Estimates from a network trained on simulations for real and hypothetical materials (not simulated directly).

1. CsRb3SeS (R-3m): ML-hybrid DFT (HSE06) magnetic moment per atom 0.00 μB/atom